Estimated by a model fitted to DFT

ML-estimated r2SCAN+rVV10 predicts that a film of AuSn(0001) on Cu₂CdSiS₄(010) (remark: this method failed a lab check: work of separation) has a work of separation of 0.71 J/m2. ML-estimated r2SCAN+rVV10 predicts that Pm-3m ZrRh3(100) on P-3m1 Pr2O2S(01-11) (remark: this method failed a lab check: work of separation) has a work of separation of 1.94 J/m2. ML-estimated r2SCAN+rVV10 predicts that Pbcn W2C(010) on P-3m1 Ti2O(0001) has a work of separation of 5.49 J/m2. ML-estimated r2SCAN+rVV10 gives a film of NbSb₂(101̄) on Sn(110) a work of separation of 1.07 J/m2. ML-estimated r2SCAN+rVV10 gives Tl(0001) on CaMoO₄(001) (scheelite structure) (remark: this method failed a lab check: a work of adhesion's change between two substrates) a work of separation of 0.4 J/m2. ML-estimated r2SCAN+rVV10 predicts that Zr(0001) on Ti-terminated PbTiO₃(100) (tetragonal perovskite structure) (remark: this method failed a lab check: a work of adhesion's change between two substrates) has a work of separation of 3.23 J/m2. ML-estimated r2SCAN+rVV10 predicts that I-4 ZnGa2S4(100) on Fm-3m MgS(100) has a work of separation of 0.28 J/m2. ML-estimated r2SCAN+rVV10 predicts that a film of TaNi₃(001) on WC(112̄0) has a work of separation of 4.71 J/m2. ML-estimated r2SCAN+rVV10 predicts that a film of Mo₂N(001) on CaAg(111) has a work of separation of 1.89 J/m2. ML-estimated r2SCAN+rVV10 gives a film of CuGaS₂(110) on SiC₂N₄(110) a work of separation of 0.3 J/m2. ML-estimated r2SCAN+rVV10 gives a film of Rh₂P(111) on Pr₂O₂S(0001) (remark: this method failed a lab check: work of separation) a work of separation of 1.62 J/m2. ML-estimated r2SCAN+rVV10 predicts that a film of Ru₄Si₃(001) on Ti₆Ge₅(010) has a work of separation of 4.18 J/m2. ML-estimated r2SCAN+rVV10 predicts that Ir(001) on CaF₂(110) (fluorite structure) (remark: this method failed a lab check: a work of adhesion's change between two substrates) has a work of separation of 0.65 J/m2. ML-estimated r2SCAN+rVV10 gives Cu(001) on Ti₂N(101) (anti-rutile structure) (remark: this method has passed no lab check, and failed one on pairs that react) a work of separation of 2.82 J/m2. ML-estimated r2SCAN+rVV10 predicts that Pm-3m HoTl(111) on I4/mmm TiGa3(001) has a work of separation of 2.24 J/m2. ML-estimated r2SCAN+rVV10 predicts that a film of NiFe₂O₄(100) [spinel (110)] on Ba₃As₁₄(010) has a work of separation of 1.03 J/m2.